Calculated results with some random noise added

We ran approximate HSE06 on Mg occupying one Zr site directly beside substitutional Sc on the Zr site in monoclinic ZrO2 (P21/c) and found that its binding energy with the Fermi level at the conduction band's bottom is -0.96 eV.